Approximate values from a learned model for materials that may not exist (not first-principles results)

With ML-r2SCAN+rVV10, we obtain for a Bi (0001)/rock salt-structured KBr (001) stack (remark: this method failed a lab check) a work of separation of 0.20 J/m². With ML-r2SCAN+rVV10, we obtain for an Ag (111)/WC-terminated ζ-Fe2N-structured W2C (110) stack (remark: this method failed a lab check) a work of separation of 2.45 J/m². With ML-r2SCAN+rVV10, we obtain for a Cu (001)/CrB-structured VB (101) stack (remark: this method failed a lab check) a work of separation of 3.66 J/m². Calculations on a Ca (111)/rock salt-structured KCl (110) stack with ML-r2SCAN+rVV10 (remark: this method failed a lab check) yield a work of separation of 0.35 J/m². With ML-r2SCAN+rVV10, we obtain for a Mo (110)/Sn-terminated orthorhombic perovskite-structured SrSnO3 (010) stack (remark: this method failed a lab check) a work of separation of 3.03 J/m². With ML-r2SCAN+rVV10, we obtain for a Pd (001)/rutile-structured MgF2 (101) stack (remark: this method failed a lab check) a work of separation of 0.63 J/m². Calculations on Mo(110) on Si-ended Ti3SiC2(0001) (312 MAX structure) with ML-r2SCAN+rVV10 (remark: this method failed a lab check) yield a work of separation of 4.89 J/m². With ML-r2SCAN+rVV10, we obtain for Tl(0001) on MgF2(110) (rutile structure) (remark: this method failed a lab check) a work of separation of 0.36 J/m². With ML-r2SCAN+rVV10, we obtain for a TiN (001)/rock salt-structured NbN (001) stack (remark: this method failed a lab check) a work of separation of 1.42 J/m². Calculations on a Bi (0001)/Co2Si-structured Ni2Si (100) stack with ML-r2SCAN+rVV10 (remark: this method failed a lab check) yield a work of separation of 1.37 J/m². With ML-r2SCAN+rVV10, we obtain for an Ir (001)/Fe2P-structured Pd2Si (10−11) stack (remark: this method failed a lab check) a work of separation of 3.88 J/m². With ML-r2SCAN+rVV10, we obtain for an In (101)/lithium niobate-structured LiTaO3 (10−10) stack (remark: this method failed a lab check) a work of separation of 0.46 J/m². Calculations on Sn(100) on Sc-ended ScB2(0001) (aluminium diboride structure) with ML-r2SCAN+rVV10 (remark: this method failed a lab check) yield a work of separation of 2.71 J/m². Calculations on a Cd (0001)/HfO2 (001) (baddeleyite type) stack with ML-r2SCAN+rVV10 (remark: this method failed a lab check) yield a work of separation of 0.58 J/m². With ML-r2SCAN+rVV10, we obtain for a CuZn (110)/TaN-terminated ε-Fe2N-structured Ta2N (10−11) stack (remark: this method failed a lab check) a work of separation of 2.37 J/m². With ML-r2SCAN+rVV10, we obtain for a Cu3Au (111)/monoclinic tungsten trioxide-structured WO3 (001) stack (remark: this method failed a lab check) a work of separation of 0.73 J/m². Calculations on a NiAl (110)/B-terminated aluminium diboride-structured HfB2 (0001) stack with ML-r2SCAN+rVV10 (remark: this method failed a lab check) yield a work of separation of 4.06 J/m². With ML-r2SCAN+rVV10, we obtain for an Ag (111)/Ga-terminated 211 MAX-structured Ti2GaC (0001) stack (remark: this method failed a lab check) a work of separation of 2.22 J/m². Calculations on Pt3Sn(111) on RuO2(110) (rutile structure) with ML-r2SCAN+rVV10 (remark: this method failed a lab check) yield a work of separation of 1.67 J/m². With ML-r2SCAN+rVV10, we obtain for an Ag (111)/wolframite-structured ZnWO4 (010) stack (remark: this method failed a lab check) a work of separation of 0.65 J/m². Calculations on a CuZn (110)/orthorhombic perovskite-structured NaTaO3 (001) stack with ML-r2SCAN+rVV10 (remark: this method failed a lab check) yield a work of separation of 0.75 J/m². Calculations on Fe(110) on YOF(0001) (rhombohedral oxyfluoride structure) with ML-r2SCAN+rVV10 (remark: this method failed a lab check) yield a work of separation of 0.56 J/m². With ML-r2SCAN+rVV10, we obtain for a Na (110)/ZrO2 (101) (tetragonal zirconia type) stack (remark: this method failed a lab check) a work of separation of 0.57 J/m². Calculations on a Pt (001)/α-MoB-structured MoB (110) stack with ML-r2SCAN+rVV10 (remark: this method failed a lab check) yield a work of separation of 4.48 J/m².